Predictions of a model fitted to DFT (not simulated directly).

We ran ML-RPBE on the (11-26) surface of As2Te3 [R3c] and found that its RPBE adsorption energy of OH is 0.72 eV.
When Sn-site Ni (Ni_{Sn}) in tetragonal BeZnSn2As4 [#82] (in the growth limit that most favours this defect) is calculated with ML-r²SCAN with HSE06 band edges (remark: further charges may be stable), the E_form (EF at midgap) is 1.52 eV.
We ran ML-r²SCAN on RbTl15Sb4O17 [P-1] and found that its shear modulus μ is 9.6 GPa.
When the Ti2Ga/Ge(001) contact is calculated with ML-r²SCAN with HSE06 band edges (remark: this method failed a lab check), the ΦBn is 0.49 eV.
We ran ML-r²SCAN+U on monoclinic DyMnTeO6 [#15] and found that its effective mass of holes is 5.0 m_0.
We ran ML-r²SCAN+rVV10 on half-Heusler HoNiSb(100) covered by bcc V(100) (remark: this method failed a lab check) and found that its interfacial work of separation is 3.00 J m⁻².
We ran ML-r²SCAN+rVV10 on TlAgTe2 [P4/nmm] and found that its estimated electronic band gap is 0.00 eV.
When non-crystalline B21.7Si20.1O29.1N29.1 is calculated with ML-r²SCAN (remark: a learned potential made the glass), the total dielectric constant (electronic + ionic) is 4.99.
When Li in Al at 900 K is calculated with ML-r²SCAN, the ΔG_seg at grain boundaries is -0.20 eV.
When BiZn2VO6 [Pnma] is calculated with ML-r²SCAN, the ion-clamped dielectric constant (r²SCAN) is 4.46.
We ran ML-r²SCAN with hybrid band edges on Al0.6In0.4O1.5 on top of 3C-SiC (remark: a learned potential made the glass; this method failed a lab check) and found that its electron injection barrier is 0.15 eV.
We ran ML-r²SCAN on titanium dissolved at low concentration in hexagonal copper [#194] and found that its enthalpy of solution from the pure element is 0.23 eV.
We ran ML-r²SCAN+rVV10 on Ba2NiSO6 [Fm-3m] and found that its estimated electronic band gap is 2.10 eV.
We ran ML-r²SCAN on trigonal Ca3Ga3Th2TaO14 [#150] and found that its enthalpy of formation is -3.12 eV per atom.
We ran an ML model of the study of a defect (r²SCAN+rVV10, against HSE06's band edges) on interstitial Co in AgIn5S8 [Pmma] (remark: further charges may be stable) and found that its ΔHf of the defect at EF = E_VBM + Eg/2 in its most favorable growth limit is 0.30 eV.
We ran an ML model of a dielectric-dependent hybrid with spin–orbit coupling on the junction between Ba0.5Ca0.5SnO3 and BaTiO3 on PbHfO3(001) (remark: this method failed a lab check) and found that its electron barrier from the first layer into the second layer is 0.21 eV.
When Pm-3m Ba3SnO(110) on R-3m Sb2Te3(0001) is calculated with ML-r²SCAN+rVV10 with HSE06 band edges (remark: this method failed a lab check), the ΦBn is -0.27 eV.
When the (0001) surface of AuSb2As [R-3m] is calculated with an ML model of the study of adsorption in HSE06+D4 (starting from r²SCAN's structures), the HSE06-D4 Ead of O is 1.31 eV.
When monoclinic Si10N18P2Nb [#15] is calculated with ML-r²SCAN+rVV10, the electron effective mass is 8.0 m_0.
When amorphous Ti0.7Al0.3O1.85 on monolayer MoS2 is calculated with ML-r²SCAN with hybrid band edges (remark: a learned potential made the glass; this method failed a lab check), the electron injection barrier is 0.74 eV.
When the α-In2Se3 monolayer (tetrahedral In down)/Ru(10-10) interface is calculated with ML-r²SCAN+rVV10 with HSE06 band edges (remark: this method failed a lab check), the ΦBn is 0.24 eV.
When monoclinic K2UTe3 [#12] is calculated with ML-r²SCAN+rVV10, the K0 is 24.4 GPa.
When orthorhombic La10Fe3Pt2S5 [#63] is calculated with ML-r²SCAN+rVV10, the estimated electronic band gap is 0.00 eV.
We ran ML-r²SCAN on triclinic Ba5La3SbPb2O17 [#2] and found that its enthalpy of formation is -2.57 eV per atom.
When orthorhombic ZrRhPt3 [#63] is calculated with ML-r²SCAN, the Drude plasma energy ħΩ_p is 3.65 eV.
When orthorhombic Zr2Ni3Rh3 [#47] is calculated with ML-r²SCAN, the Drude plasma energy ħΩ_p is 4.28 eV.
When gold dissolved at low concentration in cubic scandium [#229] is calculated with ML-r²SCAN, the enthalpy of solution from the pure element is -1.46 eV.
When interstitial O in Li4Co3CrO8 [R-3m] is calculated with ML-r²SCAN with HSE06 band edges (remark: further charges may be stable), the (0/1+) level relative to the valence band maximum is 0.90 eV.
When MgAl2BAs [Pmm2] is calculated with ML-r²SCAN, the Drude plasma energy ħΩ_p is 2.49 eV.
When orthorhombic Zr2Se(100) covered by tetragonal Sr2ZnN2(001) is calculated with ML-r²SCAN+rVV10 (remark: this method failed a lab check), the interfacial work of separation is 1.05 J m⁻².
We ran ML-r²SCAN on cubic BaCaHfSnO6 [#216] and found that its K0 is 170 GPa.
We ran ML-r²SCAN on non-crystalline La-Sc-Si-O (cation ratio La:Sc:Si = 45:30:25) (remark: a learned potential made the glass) and found that its energy of formation is -3.47 eV per atom.